compound  symmetry  case  functional  result
monoclinic RuY3Sb6  P21/c, no. 14  -  ML-r2SCAN+rVV10  ρ 6.9 g/cm3
monoclinic Ag2Y4S  C2/m, no. 12  -  ML-r²SCAN  11 component of the elastic stiffness tensor in Voigt notation 97 GPa
cubic CrAg3O4F  P-43m, no. 215  -  ML-r2SCAN + spin-orbit coupling  energy separation of the spin-split conduction bands 0 meV
orthorhombic Ag3Sc2CsSe5  Cmcm, no. 63  absolute temperature 300 K  ML-r2SCAN+rVV10  C_V/V 1.6 MJ/(m³ K)